Neural-network predictions for real and hypothetical materials (not first-principles results)

monoclinic Rb2Cu3F8 [No. 12] was studied in ML-r2SCAN, where its hole mass equals 22.1 m_e.

Within ML-r²SCAN+rVV10, monoclinic C6H14INO [No. 4] is found to have a hole mass of 8.9 m_e.

K3ScNp2O9 [P-3m1] was studied in ML-r²SCAN+rVV10, where its hole mass equals 15.4 m_e.

trigonal CsPbInCl6 [No. 149] was studied in ML-r²SCAN+rVV10, where its hole mass equals 17.1 m_e.

hexagonal C12H21NO3S [No. 194] was studied in ML-r²SCAN+rVV10, where its hole mass equals 10.0 m_e.

tetragonal LiAuIn2Te4 [No. 82] was studied in ML-r²SCAN+rVV10, where its hole mass equals 0.53 m_e.

Within ML-r²SCAN+U, LiBeRhO4 [P21/c] is found to have a hole mass of 3.6 m_e.

triclinic C9H18Al2O3S [No. 2] was studied in ML-r²SCAN+rVV10, where its hole mass equals 10.5 m_e.

Within ML-r²SCAN+rVV10, RbPbInTe3 [Cmcm] is found to have a hole mass of 0.57 m_e.

orthorhombic Mg3P6O20 [No. 20] was studied in ML-r²SCAN+U, where its hole mass equals 10.2 m_e.

monoclinic Rb7NaLi8Cu16Cl32 [No. 8] was studied in ML-r²SCAN+rVV10, where its hole mass equals 9.5 m_e.

Within ML-r2SCAN, monoclinic BaHfTlPF6 [No. 14] is found to have a hole mass of 1.16 m_e.